Approximate values from a learned model for known or invented materials

[ML-r2SCAN with HSE06 band edges] Hf2Si on β-Ga2O3(100) (remark: this method failed a lab check): n-SBH = 0.07 eV
[ML-r2SCAN with HSE06 band edges] ErSi/O-terminated diamond(111) Schottky junction (remark: this method failed a lab check; 4f levels left out): n-SBH = 3.30 eV
[ML-r2SCAN with HSE06 band edges] TiGe2/4H-SiC(0001) Schottky junction (remark: this method failed a lab check): n-SBH = 1.15 eV
[ML-r2SCAN with HSE06 band edges] Y2Au/β-Ga2O3(100) Schottky junction (remark: this method failed a lab check): n-SBH = 0.06 eV
[ML-r2SCAN with HSE06 band edges] ScRh on α-Ga2O3(11-20) (remark: this method failed a lab check): n-SBH = 0.40 eV
[ML-r2SCAN with HSE06 band edges] HfRh3/AlGaN2(0001) Schottky junction (remark: this method failed a lab check): n-SBH = 2.11 eV
[ML-r2SCAN with HSE06 band edges] Pd2As/BAs(001) Schottky junction (remark: this method failed a lab check): n-SBH = 1.43 eV
[ML-r2SCAN with HSE06 band edges] PtSn/InP(001) Schottky junction (remark: this method failed a lab check): n-SBH = 0.43 eV
[ML-r2SCAN with HSE06 band edges] YSe on β-Ga2O3(100) (remark: this method failed a lab check): n-SBH = 0.17 eV
[ML-r2SCAN with HSE06 band edges] RuO2/AlGaSb2(110) Schottky junction (remark: this method failed a lab check): n-SBH = 0.69 eV
[ML-r2SCAN with HSE06 band edges] YNi/ZnTe(001) Schottky junction (remark: this method failed a lab check): n-SBH = 0.79 eV
[ML-r2SCAN with HSE06 band edges] MoAl5/InGaAs2(001) Schottky junction (remark: this method failed a lab check): n-SBH = -0.18 eV
[ML-r2SCAN with HSE06 band edges] Ca2N/BeTe(001) Schottky junction (remark: this method failed a lab check): n-SBH = 1.40 eV
[ML-r2SCAN with HSE06 band edges] Nb3Te4/AlN(0001) Schottky junction (remark: this method failed a lab check): n-SBH = 1.71 eV
[ML-r2SCAN with HSE06 band edges] V3Sb/AlGaN2(10-10) Schottky junction (remark: this method failed a lab check): n-SBH = 1.57 eV
[ML-r2SCAN with HSE06 band edges] YIn/H-terminated diamond(001) Schottky junction (remark: this method failed a lab check): n-SBH = 3.76 eV
[ML-r2SCAN with HSE06 band edges] TaRh3/Si(001) Schottky junction, with P segregated at the interface (remark: this method failed a lab check): n-SBH = 0.56 eV
[ML-r2SCAN with HSE06 band edges] Zr/AlGaN2(0001) Schottky junction (remark: this method failed a lab check): n-SBH = 1.39 eV
[ML-r2SCAN with HSE06 band edges] ScPt3/CdTe(110) Schottky junction (remark: this method failed a lab check): n-SBH = 0.13 eV
[ML-r2SCAN with HSE06 band edges] Zr2Pd/GaN(0001) Schottky junction (remark: this method failed a lab check): n-SBH = 0.92 eV
[ML-r2SCAN with HSE06 band edges] Rh2Si/GaN(0001) Schottky junction (remark: this method failed a lab check): n-SBH = 1.22 eV
[ML-r2SCAN with HSE06 band edges] Y3Si5/BP(110) Schottky junction (remark: this method failed a lab check): n-SBH = 1.40 eV
[ML-r2SCAN with HSE06 band edges] Eu on BeTe(001) (remark: this method failed a lab check): n-SBH = 0.90 eV
[ML-r2SCAN with HSE06 band edges] Re3B/Cd2SeTe(001) Schottky junction (remark: this method failed a lab check): n-SBH = 0.11 eV
[ML-r2SCAN with HSE06 band edges] Ni2In on β-Ga2O3(001) (remark: this method failed a lab check): n-SBH = 0.89 eV
[ML-r2SCAN with HSE06 band edges] PdSn3 on Ge(111) (remark: this method failed a lab check): n-SBH = 0.68 eV
[ML-r2SCAN with HSE06 band edges] Nb2Se/Ge(001) Schottky junction (remark: this method failed a lab check): n-SBH = 0.59 eV
[ML-r2SCAN with HSE06 band edges] V3Sb/AlN(000-1) Schottky junction (remark: this method failed a lab check): n-SBH = 2.16 eV
[ML-r2SCAN with HSE06 band edges] VSi2 on ZnTe(001) (remark: this method failed a lab check): n-SBH = 1.29 eV
[ML-r2SCAN with HSE06 band edges] Ta5Si3/O-terminated diamond(001) Schottky junction (remark: this method failed a lab check): n-SBH = 3.26 eV
[ML-r2SCAN with HSE06 band edges] Pt3Sn/In2AsP(110) Schottky junction (remark: this method failed a lab check): n-SBH = -0.01 eV
[ML-r2SCAN with HSE06 band edges] VB on Ge(001) (remark: this method failed a lab check): n-SBH = 0.60 eV